monolayer PdSe2 on Ga(010) | ML-r2SCAN+rVV10 with HSE06 band edges (remark: this method failed a lab check) | n-type barrier height: 0.93 eV
1L GeS/Bi(01-12) interface | ML-r2SCAN+rVV10 with HSE06 band edges (remark: this method failed a lab check) | n-type barrier height: 1.10 eV
1L BiOBr/1T-TaSe2 interface | ML-r2SCAN+rVV10 with HSE06 band edges (remark: this method failed a lab check) | n-type barrier height: 0.17 eV
1L MoTe2/CuZn(110) interface | ML-r2SCAN+rVV10 with HSE06 band edges (remark: this method failed a lab check) | n-type barrier height: 0.49 eV
1L Sb2Te3/Ru(10-11) interface | ML-r2SCAN+rVV10 with HSE06 band edges (remark: this method failed a lab check) | n-type barrier height: -0.17 eV
1L PdSe2/Td-WTe2 interface | ML-r2SCAN+rVV10 with HSE06 band edges (remark: this method failed a lab check) | n-type barrier height: 1.09 eV
1L MoTe2/Pb(111) interface | ML-r2SCAN+rVV10 with HSE06 band edges (remark: this method failed a lab check) | n-type barrier height: 0.44 eV
1L ZrS2/Rh(110) interface | ML-r2SCAN+rVV10 with HSE06 band edges (remark: this method failed a lab check) | n-type barrier height: 0.65 eV
1L PtSe2/NiSi2(111) interface | ML-r2SCAN+rVV10 with HSE06 band edges (remark: this method failed a lab check) | n-type barrier height: 0.81 eV
1L GaTe/Ti(11-20) interface | ML-r2SCAN+rVV10 with HSE06 band edges (remark: this method failed a lab check) | n-type barrier height: 1.22 eV
monolayer SnSe2 on TiSe2 | ML-r2SCAN+rVV10 with HSE06 band edges (remark: this method failed a lab check) | n-type barrier height: 0.40 eV
1L arsenene/Pb(111) interface | ML-r2SCAN+rVV10 with HSE06 band edges (remark: this method failed a lab check) | n-type barrier height: 0.59 eV
monolayer Bi2Se3 on W(110) | ML-r2SCAN+rVV10 with HSE06 band edges (remark: this method failed a lab check) | n-type barrier height: -0.43 eV
1L WSSe (S side down)/Tl(0001) interface | ML-r2SCAN+rVV10 with HSE06 band edges (remark: this method failed a lab check) | n-type barrier height: 0.21 eV
monolayer SnSe on Sb(01-12) | ML-r2SCAN+rVV10 with HSE06 band edges (remark: this method failed a lab check) | n-type barrier height: 0.85 eV